Rough figures, taken from calculations and perturbed at random

Q: What does approximate HSE06 give for an oxygen interstitial complexed with an oxygen interstitial in monoclinic hafnium dioxide (P2₁/c)?
A: The E_bind ((Oᵢ–Oᵢ)′′ formed from Oᵢ′′ + Oᵢ×, positive = bound) is 0.22 eV.